Output of a DFT surrogate (not calculations)

* NiMgSi$_2$P$_4$ in I-4, tetragonal, Mg antisite on the Ni site, in the growth that favours it most: ML-r2SCAN with HSE06 band edges (remark: further charges may be stable) formation energy with Fermi level in mid gap 0.3 eV